Predictions of a model fitted to DFT for possibly hypothetical materials (not simulated directly)

When MgCd$_2$Te$_3$(010) (space group Imm2) is calculated with an ML model of the study of adsorption in HSE06+D4 (starting from r2SCAN+rVV10's structures), the S* adsorption energy ΔE$_{ads}$ (hybrid DFT, HSE06+D4) is 0.55 eV. When Am$_2$O$_2$At(21-30) (space group P6$_3$/m) is calculated with ML-RPBE, the O adsorption energy (RPBE) is -0.23 eV. We ran ML-r2SCAN meta-GGA on In$_4$AsTe$_3$(100) (space group Pm-3m) and found that its H$_2$O adsorption energy (r2SCAN) is -0.30 eV. When Sr$_2$Mg$_{17}$(10-11) (space group R-3m) is calculated with ML-RPBE, the H adsorption energy (RPBE) is -0.23 eV. When Tb$_4$HgS$_2$(0001) (space group R-3m) is calculated with ML-r2SCAN meta-GGA, the meta-GGA (r2SCAN) adsorption energy for *F is -3.51 eV. When Cr$_2$AlO(10-10) (space group P6$_3$/mmc) is calculated with ML-RPBE, the N adsorption energy (RPBE) is -0.98 eV. We ran ML-RPBE on the (01-15) surface of Ti15Cr3Ge3Ir12W7 (space group R-3m) and found that its RPBE adsorption energy of OH is -1.62 eV. When the (331) surface of Ru2HfSi (space group Fm-3m) is calculated with an ML model of the study of adsorption in HSE06 (starting from r2SCAN's structures), the ΔE_H* (HSE06) is -0.91 eV.